ML estimates for materials that may not exist

[ML-r2SCAN] Li₁₄ZnCd₄Ga₇Ag₂ (R3̄m): intraband plasma energy at the r2SCAN level = 5.86 eV